Estimates, from a fitted model

% Mn8O10F3: ML-estimated volume per atom = 10.8 Å³